These calculated values have been blurred a little, so none is exact

[approximate HSE06] polar orthorhombic HfO2, substitutional C on the O site and the N-on-O substitution side by side: pair binding energy at total charge -1 = 1.52 eV
[approximate HSE06] Hf0.5Zr0.5O2 in hafnia's polar orthorhombic form, with Hf and Zr in alternate (001) planes, C_O substitution paired with a H atom at an interstitial site (remark: the host may rearrange around C_O(+4)): binding energy (attraction positive) for C_O(+4) + H_i(+1) → C_O–H_i(+5) = -0.08 eV
[approximate HSE06] alpha-quartz GeO2 (space group P3121), F-on-O substitution and the P-on-Ge substitution side by side (remark: F_O–P_Ge(0) has rearranged away from the named sites): neutral binding energy = 2.17 eV
[approximate HSE06] β-Ga2O3, nearest-neighbour configuration of the S-on-O substitution and a vacancy left by a missing O atom: binding energy (positive if they attract) (S_O(0) + v_O(+2) → S_O–v_O(+2)) = 0.61 eV